Estimates for ideal, clean interfaces

| Compound | Functional | Remark | Work of separation [J/m2] |
|---|---|---|---|
| R-3m BaNiF6(10-10) covered by Cmc21 Si2N2O(110) | ML-estimated r2SCAN+rVV10 | - | 1.78 |
| I4/mcm Co2B(101) on Fm-3m Ac(100) | ML-estimated r2SCAN+rVV10 | - | 3.37 |
| C2/c Pd5B2(100) on I4/mmm Ba2PbO4(110) | ML-estimated r2SCAN+rVV10 | this method failed a lab check: work of separation | 1.69 |
| Fm-3m Cu(110) on Pm-3n V3Si(100) | ML-estimated r2SCAN+rVV10 | - | 3.77 |
| P63/mmc Zr2N2S(0001) covered by P63/mmc Ho(10-10) | ML-estimated r2SCAN+rVV10 | this method failed a lab check: work of separation | 3.02 |
| Pm-3m VIr3(111) on P4/mmm FePt(101) | ML-estimated r2SCAN+rVV10 | - | 4.94 |
| I4/mmm KAgO(101) covered by Fm-3m Co(100) | ML-estimated r2SCAN+rVV10 | this method failed a lab check: work of separation | 1.06 |
| Fm-3m CsF(100) covered by Pm-3m NbO(100) | ML-estimated r2SCAN+rVV10 | this method failed a lab check: work of separation | 1.49 |
| Im-3m W(111) covered by P-62m Pt2Ge(10-11) | ML-estimated r2SCAN+rVV10 | - | 4.66 |
| orthorhombic perovskite-structured LaGaO3(120) covered by Pd(111) | ML-estimated r2SCAN+rVV10 | this method failed a lab check: a work of adhesion's change between two substrates | 1.47 |
| P4/nmm HfSiS(001) on I4/mcm Ta2B(001) | ML-estimated r2SCAN+rVV10 | - | 2.98 |
| I4/m Zr5Te4(110) on Fm-3m Ca(110) | ML-estimated r2SCAN+rVV10 | - | 1.06 |
| Fm-3m Mg2Ge(110) covered by R-3c Ti2O3(0001) | ML-estimated r2SCAN+rVV10 | this method failed a lab check: work of separation | 1.61 |
| Pm-3m YbPd(111) covered by P63/mcm Hf5Ge3(0001) | ML-estimated r2SCAN+rVV10 | - | 3.79 |
| P4/mmm K2PtCl4(001) covered by Ibam Ba2ZnBi2(010) | ML-estimated r2SCAN+rVV10 | - | 0.35 |
| P63/mmc K3As(0001) covered by Pm-3m TiRu(100) | ML-estimated r2SCAN+rVV10 | this method failed a lab check: work of separation | 1.27 |
| 6H SiC(10-10) covered by P63/mmc Tb(0001) | ML-estimated r2SCAN+rVV10 | this method failed a lab check: work of separation | 4.6 |
| Pb(001) on Mo-ended Mo3Si(110) (A15 structure) | ML-estimated r2SCAN+rVV10 | this method has passed no lab check, and failed one on pairs that react | 2.57 |
| P6/mmm YB2(10-11) covered by Pm-3n Mo3Si(100) | ML-estimated r2SCAN+rVV10 | - | 4.18 |
| Fm-3m SrS(100) covered by I4/mcm Zr2Si(101) | ML-estimated r2SCAN+rVV10 | this method failed a lab check: work of separation | 1.25 |
| P42/mnm MnF2(100) covered by F-43m CdTe(110) | ML-estimated r2SCAN+rVV10 | - | 0.44 |
| P63/mmc Er(0001) covered by I4/mmm MoSi2(001) | ML-estimated r2SCAN+rVV10 | - | 3.93 |
| R-3m Bi2Te3(0001) covered by P6/mmm TaB2(0001) | ML-estimated r2SCAN+rVV10 | this method failed a lab check: work of separation | 2 |
| P63/mmc Mg(10-11) on Pnma TlAgTe(101) | ML-estimated r2SCAN+rVV10 | this method failed a lab check: work of separation | 0.94 |